Surrogate-model predictions

crystal & space group & system & theory & remark & result \\
\hline
FePd2W & P4/mmm & (001)-oriented surface & ML-RPBE & - & adsorption energy of CH3 by RPBE 0.64 eV \\
In5CuK4Se10 & Fddd & - & ML-r2SCAN+rVV10 & - & shear modulus 12.2 GPa \\
Nb2CuMg2O8 & C2/c & (010)-oriented surface & ML-r2SCAN+U & - & ionization potential 6.78 eV \\
Cu2Li14O9 & P-3 & missing O atom & ML-r2SCAN with HSE06 band edges & further charges may be stable & transition level above valence band (+1/0) 1.91 eV \\
In0.1875Al0.125Ga0.6875As/Ge heterojunction grown on GaAs(001) & - & - & ML-HSE06 + SOC & this method failed a lab check & electron barrier from the first layer into the second 0.07 eV \\
Np2NaK3S6 & C2/m & - & ML-HSE06 & - & estimated band gap 2.58 eV \\
LaGaGe & P213 & neutral Ge vacancy, Ge-rich & ML-r2SCAN & - & formation energy 1.68 eV \\
crystalline Ni3Al in contact with a-ZrO2 & - & - & ML-r2SCAN & a learned potential made the glass & unrelaxed work of separation 1.83 J/m² \\
Pt17PdS36 & P2/m & - & ML-r2SCAN+rVV10 & - & formation energy -0.43 eV/atom \\
amorphous Hf53Si27C20 oxynitride with 50% N & - & - & ML-r2SCAN & a learned potential made the glass & static dielectric constant 16.4 \\
Na2Ni2Si2O7 & P-31m & (10-12) surface & ML-r2SCAN+U & - & surface energy 1.01 J/m2 \\
a-La0.9Y0.1O1.5/SiGe gate stack & - & - & ML-r2SCAN with hybrid band edges & a learned potential made the glass; this method failed a lab check & electron barrier 2.16 eV \\
VZrCa2O6 & C2/m & - & ML-r2SCAN+U & - & hole mass 7.8 m_e \\
F-43m GaSb(110) on P-4m2 AlInAs2(112) [zincblende (110)] & - & - & ML-r2SCAN+rVV10 & this method failed a lab check & work of separation 1.21 J/m² \\
Co12Ti2Si7 & P-6 & - & ML-r2SCAN & - & plasma frequency 1.40 eV \\
Hg5Zn3Mg2S10 & Pmna & Co substitutional on Zn & ML-r2SCAN+rVV10 with HSE06 band edges & further charges may be stable & transition level above valence band (+1/0) 0.30 eV \\
Ni7La2P4 & Pmn2_1 & - & ML-r2SCAN & - & formation energy -0.88 eV/atom \\
Y0.83H0.17 glass (mass density 2.372 g cm⁻³) & - & - & ML-r2SCAN+rVV10 & a learned potential made the glass & Young's modulus 52.4 GPa \\
Rh on 6H-SiC(0001) & - & - & ML-r2SCAN with HSE06 band edges & this method failed a lab check & electron barrier 1.70 eV \\
amorphous Zr92Al8 oxide & - & - & ML-r2SCAN & a learned potential made the glass & static dielectric constant 23.0 \\
MgSc in contact with a-Al2O3, interfacial oxygen 4.5 nm⁻² & - & - & ML-r2SCAN & a learned potential made the glass & unrelaxed work of separation 2.81 J/m² \\
hexagonal Nb5N6(0001) on monoclinic NbSe3(10-1) & - & - & ML-r2SCAN+rVV10 & this method failed a lab check & work of separation 1.57 J/m² \\
Ta7OsFr8O23N & P4mm & - & ML-r2SCAN & - & bulk modulus 104 GPa \\
Ni19Ta4Ti3Te2 & P-4m2 & Te–Ni exchange defect, charge: 0 & ML-r2SCAN+rVV10 & - & energy to exchange two nearby atoms 2.62 eV \\
P42/mnm RuO2(101) on F-43m GaP(110), fit 2 & - & - & ML-r2SCAN+rVV10 with HSE06 band edges & this method failed a lab check & electron barrier 1.34 eV \\
AlTi5Sb2N & Pnma & (100)-oriented surface & ML-RPBE & - & adsorption energy of H by RPBE -0.86 eV \\
PbSnHf3Ca3O12 & P-1 & - & ML-r2SCAN & - & electron effective mass 1.04 m_e \\
RhOCl & P63mc & interstitial O & ML-r2SCAN with HSE06 band edges & further charges may be stable & transition level above valence band (+1/0) 0.56 eV \\
Th2B2C3 & Pnnm & - & ML-r2SCAN & - & resistivity at 300 K 41.9 μΩ cm \\
Mo2AlB2 & Cmme & - & ML-r2SCAN & - & shear modulus 169 GPa \\
Ir2Gd3Te & Pmn2_1 & (110)-oriented surface & ML-r2SCAN+rVV10 & - & work function 3.49 eV \\
Ge0.31Si0.2Se0.49 glass & - & - & an ML model of a learned potential & - & density 3.94 g/cm³ \\